Calculated results with some random noise added

| crystal | symmetry | system | method | remark | result |
|---|---|---|---|---|---|
| monoclinic HfO2 | - | Lu on the Hf site paired with Al on the Hf site | approximate HSE06 | the host may rearrange around Al_Hf–Lu_Hf(+1); a lower state of Al_Hf–Lu_Hf(+1) may be missing; the host may rearrange around Al_Hf(+1) | binding energy Eb (energy cost of separating the pair) for (Al_{Hf}–Lu_{Hf})[+1] from Al_{Hf}[+1] + Lu_{Hf}[0] 1.56 eV |
| 4H-SiC | P63mc | B on Si's site next to a vacancy of C | approximate HSE06 | - | (0/−1) CTL above the VBM 2.31 eV |
| θ-Al2O3 | C2/m | vacant O site paired with Mg on the Al site | approximate HSE06 | - | binding energy Eb (energy cost of separating the pair) for (Mg_{Al}–Va_{O})[−1] from Mg_{Al}[−1] + Va_{O}[0] 0.66 eV |
| wurtzite GaN | - | Mn on the Ga site paired with C on the N site | approximate HSE06 | - | binding energy Eb (energy cost of separating the pair) for Fermi energy at mid-gap 0.48 eV |
| m-ZrO2 | - | interstitial H atom paired with Ta on the Zr site | approximate HSE06 | - | binding energy Eb (energy cost of separating the pair) for neutral pair from neutral constituents 2.2 eV |
| wurtzite AlN | P6_3mc | S on the N site paired with Hf on the Al site | approximate HSE06 | at or just beyond a band edge in HSE06 | (0/−1) CTL above the VBM 5.69 eV |